Pr2GeIr4Au (P4/mmm, tetragonal) | ML-DFT-r2SCAN | lightness (L*) 79
HfSe3 (P6_3/mmc, hexagonal) | ML-DFT-r2SCAN | lightness (L*) 69